Compound, Symmetry, Functional, Remark, Highest optical phonon frequency at Γ [cm⁻¹]
ZrI2Br, C2/m, ML-r2SCAN+rVV10, without LO-TO splitting, 229